Machine-learning estimates, not calculations

Calculations on Ge on Zr's site next to Y on Hf's site in HfZrO4 (Pc) (an ordered alloy) with ML-DFT-HSE06 yield an E_bind for (Ge_Zr–Y_Hf)′ from Ge_Zr× + Y_Hf′ (isolated defects minus complex) of 0.22 eV. With surrogate DFT-HSE06, we obtain for Be on the Hf site paired with N on the O site in ferroelectric orthorhombic hafnium oxide (remark: shallow levels aren't counted) a transition level ε(-/2-) measured from the VBM of 2.73 eV.